Lu2IrIn (Fm-3m, no. 225) was studied in ML-r2SCAN+rVV10, where its minimum unscreened plasma energy over polarizations equals 4.52 eV.
Within ML-r2SCAN+rVV10, La2YTiSb4 (P2/m, no. 10) is found to have a minimum unscreened plasma energy over polarizations of 2.30 eV.
Within ML-DFT (r2SCAN), Ag12AlSn3 (P4/mmm, no. 123) is found to have a minimum unscreened plasma energy over polarizations of 6.75 eV.
Y8SnTe6Pt2S2 (P-42m, no. 111) was studied in ML-r2SCAN+rVV10, where its minimum unscreened plasma energy over polarizations equals 0.92 eV.
Within ML-DFT (r2SCAN), Rh2ZrGa (I4/mmm, no. 139) is found to have a minimum unscreened plasma energy over polarizations of 1.88 eV.
Ag2InAl2 (P4/mbm, no. 127) was studied in ML-DFT (r2SCAN), where its minimum unscreened plasma energy over polarizations equals 5.94 eV.
WPd2Pt3 (P2/m, no. 10) was studied in ML-DFT (r2SCAN), where its minimum unscreened plasma energy over polarizations equals 3.64 eV.
HfRh3 (I4/mmm, no. 139) was studied in ML-DFT (r2SCAN), where its minimum unscreened plasma energy over polarizations equals 4.30 eV.
SrIr4Si2 (P42/mnm, no. 136) was studied in ML-DFT (r2SCAN), where its minimum unscreened plasma energy over polarizations equals 2.85 eV.
Pd4RhGa5 (P4/mmm, no. 123) was studied in ML-DFT (r2SCAN), where its minimum unscreened plasma energy over polarizations equals 5.92 eV.
Within ML-DFT (r2SCAN), Pr4Ga14Fe6Cu5Ru9 (P4/mmm, no. 123) is found to have a minimum unscreened plasma energy over polarizations of 1.43 eV.
Within ML-DFT (r2SCAN), Ca8Y4ZnGa2Rh6 (R-3m, no. 166) is found to have a minimum unscreened plasma energy over polarizations of 2.36 eV.